# Estimates from a network trained on simulations (not calculations)

ML-r²SCAN gives LiScPb (space group F4̄3m) (absolute temperature 300 K) a k_L (no isotope scattering) of 10.4 W/(m·K).

ML-r²SCAN with HSE06 band edges gives K on B's site in Cs2KB6O10Br (space group Cm) (in the growth that favours it most) (remark: further charges may be stable) a defect formation enthalpy with the Fermi energy at midgap of 3.43 eV.

ML-HSE06 gives a Cu vacancy defect (Vac_Cu) in InCuTeS (space group P2₁/c) (remark: further charges may be stable) a (−1/0) thermodynamic transition level above the valence band edge of 0.05 eV.

ML-r²SCAN+rVV10 predicts that amorphous Zn82Ga15In3 oxide (remark: a learned potential made the glass) has a mass per unit volume of 5.50 g/cm^3.